Properties predicted by machine learning

ML-r²SCAN with HSE06's shift predicts that amorphous Ti61Ge29Ta10 oxide (remark: a learned potential made the glass; this method failed a lab check) has an estimated Tauc gap of 4.25 eV.